Formula & Theory & Remark & Work per unit area to separate the interface into two free surfaces [J/m2] \\
\hline
cubic LaSn$_3$ (100) on tetragonal Nd$_2$O$_2$Te (103) & ML-r²SCAN+rVV10 & this method failed a lab check & 1.00 \\